Within ML-r²SCAN, quasi-harmonic to first order, YCu3P2 [I-43m] is found to have a mean linear thermal expansion at 300 K by r2SCAN of 16.0 10⁻⁶/K.

Within ML-r2SCAN, the (1 0 0) facet of Sc6Rh2Al [Immm, No. 71] is found to have a work function of 3.00 eV.

Ta solute in Al at 900 K was studied in ML-r2SCAN, where its free energy of segregation to grain boundaries equals -0.30 eV.

Within ML-r2SCAN, Sr7TaCu11Sn14Pd7 [Amm2] is found to have an estimated band gap of 0.00 eV.